A fitted model's guesses for real and hypothetical materials (not simulated directly)

At the ML-r2SCAN meta-GGA level, Gd₂OSe₂ (P2₁/c) (T/K = 300) shows a phonon thermal diffusivity of 1.5 mm²/s. At the ML-r2SCAN meta-GGA level, ordered Zn₃Si₇.₅Ge₁.₅N₁₄ (Pnma) (T/K = 300) shows a phonon thermal diffusivity of 12 mm²/s. According to ML-r2SCAN+rVV10, ordered Sr₀.₅Ca₀.₅Li₂At₄ (P1̄) (T/K = 300) has a phonon thermal diffusivity of 0.5 mm²/s. According to ML-r2SCAN meta-GGA, CaCd3Si4O12 (C2) (at 300 K) has a phonon thermal diffusivity of 1.3 mm²/s. According to ML-r2SCAN meta-GGA, Tm₂SeO₆ (P321) (T/K = 300) has a phonon thermal diffusivity of 1.8 mm²/s. At the ML-r2SCAN meta-GGA level, SrP₂O₆ (P3̄1m) (T/K = 300) shows a phonon thermal diffusivity of 5 mm²/s. At the ML-r2SCAN meta-GGA level, Rb₃YAc₂O₆ (C2/m) (T/K = 300) shows a phonon thermal diffusivity of 1.4 mm²/s. At the ML-r2SCAN meta-GGA level, NaLa₁₂Sn₂VO₂₄ (R3̄) (T/K = 300) shows a phonon thermal diffusivity of 1.3 mm²/s. According to ML-r2SCAN meta-GGA, ordered GdSi₀.₅Sn₀.₅AgO₄ (P2₁) (T/K = 300) has a phonon thermal diffusivity of 0.5 mm²/s. According to ML-r2SCAN meta-GGA, Tl6SeO6 (R-3) (at 300 K) has a phonon thermal diffusivity of 0.31 mm²/s. At the ML-r2SCAN+U level, Sr₂Ni(BO₃)₂ (C2/m) (T/K = 300) shows a phonon thermal diffusivity of 1.7 mm²/s. At the ML-r2SCAN meta-GGA level, LiHoO₂ (P2₁/c) (T/K = 300) shows a phonon thermal diffusivity of 2.3 mm²/s. At the ML-r2SCAN meta-GGA level, HfCr₂O₈ (C2/c) (T/K = 300) shows a phonon thermal diffusivity of 0.8 mm²/s. At the ML-r2SCAN meta-GGA level, YNbO4 (C2/c) (at 300 K) shows a phonon thermal diffusivity of 2.0 mm²/s. At the ML-r2SCAN+U level, Ba₄Pu₃O₁₀ (C2/m) (T/K = 300) shows a phonon thermal diffusivity of 0.8 mm²/s. At the ML-r2SCAN+U level, Mn4V6Ga3Ge2O30 (P42/nnm) (at 300 K) shows a phonon thermal diffusivity of 2.2 mm²/s.